Predictions of a model fitted to DFT (not simulated directly).

ML-HSE06 with spin–orbit coupling run on interface of Al0.125Ga0.875As with Al0.6875Ga0.3125As, pseudomorphic on InP(001) (remark: this method failed a lab check) finished: conduction band step from Al0.125Ga0.875As to Al0.6875Ga0.3125As = 0.39 eV
ML-HSE06 with spin–orbit coupling run on interface of Si0.34375Ge0.65625 with Si0.65625Ge0.34375, pseudomorphic on Ge(001) (remark: this method failed a lab check) finished: conduction band step from Si0.34375Ge0.65625 to Si0.65625Ge0.34375 = -0.31 eV
ML-HSE06 with spin–orbit coupling run on interface of ZnS with In0.375Al0.3125Ga0.3125P, pseudomorphic on GaP(001) (remark: this method failed a lab check) finished: conduction band step from ZnS to In0.375Al0.3125Ga0.3125P = -0.24 eV
ML-HSE06 with spin–orbit coupling run on interface of Al0.375Ga0.625As with In0.125Ga0.875As0.5Sb0.5, pseudomorphic on GaAs(001) (remark: this method failed a lab check) finished: conduction band step from Al0.375Ga0.625As to In0.125Ga0.875As0.5Sb0.5 = -0.20 eV
ML-HSE06 with spin–orbit coupling run on interface of In0.625Ga0.375As0.8125P0.1875 with Hg0.4375Zn0.25Mg0.3125S0.5Se0.5, pseudomorphic on GaAs(110) (remark: this method failed a lab check) finished: conduction band step from In0.625Ga0.375As0.8125P0.1875 to Hg0.4375Zn0.25Mg0.3125S0.5Se0.5 = -0.25 eV
ML-HSE06 with spin–orbit coupling run on interface of In0.125Al0.875As0.6875Sb0.3125 with In0.5Al0.5As, pseudomorphic on InP(001) (remark: this method failed a lab check) finished: conduction band step from In0.125Al0.875As0.6875Sb0.3125 to In0.5Al0.5As = -0.39 eV
ML-HSE06 with spin–orbit coupling run on interface of Si0.4375Ge0.4375Sn0.125 with In0.3125Al0.6875P, pseudomorphic on GaAs(001) (remark: this method failed a lab check) finished: conduction band step from Si0.4375Ge0.4375Sn0.125 to In0.3125Al0.6875P = -0.02 eV
ML-HSE06 with spin–orbit coupling run on interface of AlAs0.9375P0.0625 with In0.0625Al0.3125Ga0.625P, pseudomorphic on AlAs0.8125P0.1875(001) (remark: this method failed a lab check) finished: conduction band step from AlAs0.9375P0.0625 to In0.0625Al0.3125Ga0.625P = -0.05 eV
ML-HSE06 with spin–orbit coupling run on interface of In0.125Al0.3125Ga0.5625N with Mg0.3125Zn0.6875O, pseudomorphic on GaN(10−10) (remark: this method failed a lab check) finished: conduction band step from In0.125Al0.3125Ga0.5625N to Mg0.3125Zn0.6875O = 0.06 eV
ML-HSE06 with spin–orbit coupling run on interface of AlAs0.9375P0.0625 with Si0.21875Ge0.78125, pseudomorphic on Si0.03125Ge0.96875(001) (remark: this method failed a lab check) finished: conduction band step from AlAs0.9375P0.0625 to Si0.21875Ge0.78125 = 0.05 eV
ML-HSE06 with spin–orbit coupling run on interface of In0.75Ga0.25As0.6875P0.3125 with In0.5625Al0.4375As, pseudomorphic on InP(001) (remark: this method failed a lab check) finished: conduction band step from In0.75Ga0.25As0.6875P0.3125 to In0.5625Al0.4375As = 0.41 eV
ML-HSE06 with spin–orbit coupling run on interface of Zn0.4375Mg0.5625Se with GaAs0.5625P0.4375, pseudomorphic on In0.25Al0.75As(001) (remark: this method failed a lab check) finished: conduction band step from Zn0.4375Mg0.5625Se to GaAs0.5625P0.4375 = -0.16 eV
ML-HSE06 with spin–orbit coupling run on interface of CdSe with In0.5625Ga0.4375As0.125Sb0.875, pseudomorphic on GaSb(110) (remark: this method failed a lab check) finished: conduction band step from CdSe to In0.5625Ga0.4375As0.125Sb0.875 = 0.42 eV
ML-HSE06 with spin–orbit coupling run on interface of In0.5Ga0.5As0.9375Sb0.0625 with In0.125Ga0.875As0.875Sb0.125, pseudomorphic on CdS(001) (remark: this method failed a lab check) finished: conduction band step from In0.5Ga0.5As0.9375Sb0.0625 to In0.125Ga0.875As0.875Sb0.125 = 0.16 eV
ML-HSE06 with spin–orbit coupling run on interface of In0.3125Ga0.6875As0.75Sb0.25 with AlAs0.8125Sb0.1875, pseudomorphic on Al0.375Ga0.625As(110) (remark: this method failed a lab check) finished: conduction band step from In0.3125Ga0.6875As0.75Sb0.25 to AlAs0.8125Sb0.1875 = 0.13 eV
ML-HSE06 with spin–orbit coupling run on interface of ZnS0.625Te0.375 with Ge0.875Sn0.125, pseudomorphic on ZnS0.25Te0.75(110) (remark: this method failed a lab check) finished: conduction band step from ZnS0.625Te0.375 to Ge0.875Sn0.125 = -0.52 eV